ML estimates for possibly hypothetical materials.

Within ML-r²SCAN+rVV10 with HSE06 band edges, InVO4(112) [Cmcm] with a Cu2WS4(001) [I-42m] overlayer is found to have a valence offset (film less substrate) of 2.16 eV.